Approximate values from a learned model for real and hypothetical materials (not simulated directly):

crystal & space group & method & remark & predicted electronic band gap [eV] \\
\hline
Ba2AsO3 & Immm & ML-HSE06 & - & 0.00 \\
Sr$_5$TeS$_4$ & I4/mmm & ML-HSE06 & - & 2.74 \\
K$_4$Na$_2$Si$_6$O$_{15}$ & C2/c & ML-G0W0 with spin-orbit coupling & - & 7.92 \\
Ta$_4$VSb$_8$ & P6$_3$/mmc & ML-HSE06 & - & 0.00 \\
Y$_3$In$_5$O$_{12}$ & Ia$\bar{3}$d & ML-GW (G₀W₀@r2SCAN) & - & 3.96 \\
SrZn$_2$Cl$_6$ & C2/c & ML-HSE06 & - & 5.73 \\
Mg2GeS4 & R-3c & ML-HSE06+D3 & - & 2.96 \\
Ga3Zn2RuCa9 & P-3m1 & ML-HSE06 & - & 0.00 \\
BaLaAu$_2$As$_2$ & P$\bar{3}$m1 & ML-HSE06 & - & 0.00 \\
Nd$_3$As$_2$Se & Immm & ML-HSE06 & 4f levels left out & 0.00 \\
GaAlGeSiAs$_2$ & P6$_3$mc & ML-HSE06 & - & 1.45 \\
C$_{13}$H$_{13}$NO$_3$Te & P2$_1$ & ML-HSE06 & - & 3.81 \\
CeAc$_2$CaO$_6$ & P4/n & ML-HSE06 & - & 4.21 \\
double perovskite La$_2$ZnTiO$_6$ & - & ML-HSE06 & - & 4.74 \\
Cu$_3$GeO$_4$ & P$\bar{1}$ & ML-evGW0 & - & 1.49 \\
CdAl4Sb4S & R3m & ML-GW (G₀W₀@r2SCAN) & - & 1.58 \\